ML-r2SCAN+rVV10 gives KRbCeCl6 (potassium rubidium cerium chloride) [#5] an electron density of states mass of 41 m_e. ML-r2SCAN+rVV10 gives La3YS6 (lanthanum yttrium sulfide) [#148] an electron density of states mass of 5 m_e. ML-r2SCAN+rVV10 predicts that ZrSnSi2Se6 [#163] has an electron density of states mass of 5 m_e. ML-r²SCAN predicts that Cu2ZrF8 (copper zirconium fluoride) [#5] has an electron density of states mass of 17 m_e.